Surrogate-model predictions

Calculations on a Fdd2 Ag2O3(010)/P63mc GaN(11-20) junction with surrogate r2SCAN+rVV10 yield a W_sep of 2.7 J m-2.

With surrogate r2SCAN+rVV10, we obtain for R-3c Ni3C(11-23) on P63/mcm Ti5Si3(10-10) a W_sep of 5.1 J m-2.

With surrogate r2SCAN+rVV10, we obtain for a Pm-3m TiRu(111)/Pm-3m TbHg(111) junction a W_sep of 3.6 J m-2.

With surrogate r2SCAN+rVV10, we obtain for a P4/mmm TiAl(101)/Pm-3m SrMg(110) junction a W_sep of 1.8 J m-2.